Neural-network predictions for known or invented materials (not calculations).

At the ML-r2SCAN level, As4CdGe2Hg in I-4 shows an electronic permittivity of 18.
At the ML-HSE06 level, Al2H5Mn in I4mm shows an electronic permittivity of 8.
At the ML-HSE06 level, Ba2Sr5Ca5O12 in P1 shows an electronic permittivity of 3.4.
At the ML-r2SCAN+U and HSE06 level, In2TeO6 in R3c shows an electronic permittivity of 3.9.
According to ML-r2SCAN, Mg5N6O2SrTa2 in P4mm has an electronic permittivity of 6.1.
According to ML-r2SCAN, BaNd2O4 in Fd-3m has an electronic permittivity by r2SCAN of 3.8.
According to ML-r2SCAN, KTaO3 (potassium tantalate) in P-1 has an electronic permittivity of 3.3.
At the ML-r2SCAN level, N4SiSnZn2 in I-42m shows an electronic permittivity of 5.9.
According to ML-r2SCAN+U and HSE06, Na4Ni2O5Rb2 in P4_2/mnm has an electronic permittivity of 3.0.
According to ML-r2SCAN, Cd3S2Se in C2 has an electronic permittivity by r2SCAN of 5.9.
According to ML-HSE06, Ag2CrS6Ti2 in C2/m has an electronic permittivity of 9.
According to ML-r2SCAN, C4H8N2O2S in P-1 has an electronic permittivity of 2.8.
According to ML-HSE06, CsF5H4 in I4_1/a has an electronic permittivity of 1.9.
According to ML-r2SCAN, HgMoNbSbSe2 in R3m has an electronic permittivity by r2SCAN of 19.
According to ML-r2SCAN, GeBr2 (germanium dibromide) in P-3m1 has an electronic permittivity by r2SCAN of 5.6.
At the ML-HSE06 level, AgBaScF6 in P-31c shows an electronic permittivity of 2.2.
According to ML-r2SCAN and r2SCAN+rVV10, Mg2CdZn2S5 in Pmmm has an electronic permittivity of 4.8.
At the ML-r2SCAN and r2SCAN+rVV10 level, CaCdPbSe3 in I4/mmm shows an electronic permittivity of 10.
At the ML-r2SCAN level, CaO6PdSr3 in P1 shows an electronic permittivity of 4.5.
According to ML-r2SCAN and r2SCAN+rVV10, C15H15Br2NO4 in P-1 has an electronic permittivity of 3.0.
At the ML-r2SCAN level, BO6Rh3 in Ia-3 shows an electronic permittivity of 10.
According to ML-r2SCAN and r2SCAN+rVV10, NaS2Tb in R-3m has an electronic permittivity of 4.9.
At the ML-HSE06+D3 level, AlCuGe2P4 in I-42m shows an electronic permittivity of 11.
According to ML-HSE06, CrLaO6Te in P-31c has an electronic permittivity of 3.8.